Estimates for ideal, clean interfaces

formula; theory; remark; separation work [J/m²]
Co2MnSi(110) [Fm-3m]/rubidium tetrachlorozincate (001) [Pnma]; surrogate r2SCAN+rVV10; this method failed a lab check: work of separation; 0.42
Ti2AlN(10-10) [P63/mmc]/tantalum carbide (100) [Fm-3m]; surrogate r2SCAN+rVV10; -; 1.65
Pm-3m MgAu(110) on I4/mcm Zr2Si(001); surrogate r2SCAN+rVV10; -; 2.61
P21/m MoTe2(001) on P6/mmm ThIr5(10-10); surrogate r2SCAN+rVV10; -; 1.76
indium(I) iodide (001) [Cmcm]/AgScO2(01-12) [R-3m]; surrogate r2SCAN+rVV10; -; 0.68
tetrairon nitride (100) [Pm-3m]/iron monostannide (0001) [P6/mmm]; surrogate r2SCAN+rVV10; -; 4.5
tin(110) [I41/amd]/barium hexafluorostannate (01-12) [R-3]; surrogate r2SCAN+rVV10; this method failed a lab check: work of separation; 0.65
AuZn(111) [Pm-3m]/HoTl(100) [Pm-3m]; surrogate r2SCAN+rVV10; -; 3.11
iron(110) [Im-3m]/BaAg2(112) [Imma]; surrogate r2SCAN+rVV10; -; 2.1
strontium nitride bromide (10-14) [R-3m]/hafnium disulfide (0001) [P-3m1]; surrogate r2SCAN+rVV10; -; 0.53
Pm-3m KMgH3(110) on R3c BiAlO3(11-20); surrogate r2SCAN+rVV10; -; 2.16
NbGa3(001) [I4/mmm]/titanium trialuminide (001) [I4/mmm]; surrogate r2SCAN+rVV10; -; 4.18
aluminum antimonide (100) [F-43m]/Ba2ZnN2(110) [I4/mmm]; surrogate r2SCAN+rVV10; -; 1.43
palladium(110) [Fm-3m]/Ag5SbS4(010) [Cmc21]; surrogate r2SCAN+rVV10; this method failed a lab check: work of separation; 2.79
TmAu(110) [Pm-3m]/CsAuCl3(001) [I4/mmm]; surrogate r2SCAN+rVV10; this method failed a lab check: work of separation; 1.15
Cu2ZnGeTe4(001) [I-4]/magnesium sulfide (100) [Fm-3m]; surrogate r2SCAN+rVV10; -; 0.38
P63/mmc CuS(0001) on Cmcm VB(111); surrogate r2SCAN+rVV10; -; 2.41
LiPd(10-11) [P-6m2]/silica(10-10) [P3221]; surrogate r2SCAN+rVV10; this method failed a lab check: work of separation; 3.22
Fd-3m LuRh2(100) on P2/c YTaO4(001); surrogate r2SCAN+rVV10; this method failed a lab check: work of separation; 1.93
LuPd(100) [Pm-3m]/Ta2Ni(110) [I4/mcm]; surrogate r2SCAN+rVV10; -; 3.88
cadmium selenide (11-20) [P63mc]/cesium hexachlorostannate (100) [Fm-3m]; surrogate r2SCAN+rVV10; -; 0.2
Co2MnAl(100) [Fm-3m]/yttrium antimonide (100) [Fm-3m]; surrogate r2SCAN+rVV10; -; 2.23
palladium monosilicide (101) [Pnma]/lead iodide (0001) [P63mc]; surrogate r2SCAN+rVV10; this method failed a lab check: work of separation; 0.41
Y3Ge4(001) [Cmcm]/SRO(100) [Pnma]; surrogate r2SCAN+rVV10; -; 2.55